Calculated results with some random noise added

Task: estimate the approximate HSE result for the N_C–V_C pair in 4H-SiC.
Answer: (2+/+) level's depth below the conduction band minimum 1.34 eV

Q: What does approximate HSE give for the C_Al–Zn_Al pair in corundum (Al2O3)?
A: The (+/0) level's depth below the conduction band minimum is 7.24 eV.

Task: estimate the approximate HSE result for the V_O defect in ceria (CeO2) (remark: a lower state of v_O(+1) may be missing).
Answer: (2+/+) level's depth below the conduction band minimum 0.51 eV

Q: What does approximate HSE give for the N_O–H_i pair in wurtzite ZnO in #186?
A: The (+/0) level's depth below the conduction band minimum is 2.11 eV.

Q: What does approximate HSE give for the As_Ge–V_O pair in tetragonal GeO2?
A: The (3+/+) level's depth below the conduction band minimum is 2.47 eV.

Task: estimate the approximate HSE result for the S_O–Sc_Hf pair in monoclinic HfO2 (remark: S_O–Sc_Hf(+5) may not be converged; a level of S_O–Sc_Hf may be missing).
Answer: (5+/3+) level's depth below the conduction band minimum 4.19 eV

Task: estimate the approximate HSE result for the As_Si–V_Ge pair in zinc-blende Si0.5Ge0.5 (ordered alloy phase) (remark: As_Si–v_Ge(-1) can rearrange into a lower defect; As_Si–v_Ge(-2) can rearrange into a lower defect).
Answer: (−/2−) level's depth below the conduction band minimum 0.21 eV

Task: estimate the approximate HSE result for the C_Si–P_Si pair in c-Si.
Answer: (0/−) level's depth below the conduction band minimum 0.66 eV